Surrogate-model predictions

surrogate HSE06 run on 4H-SiC, Fe_Si + V_Si complex in charge state -1 finished: rate-limiting migration barrier = 4.04 eV
ML-r2SCAN run on ZrO2 in P21/c, interstitial Ge diffusion, monoclinic, charge +2 finished: diffusion barrier = 2.87 eV
ML-predicted HSE06 run on monoclinic HfO2, H interstitial as a nearest neighbour of a single Mn interstitial finished: binding energy at E_F = the conduction band's bottom = 0.06 eV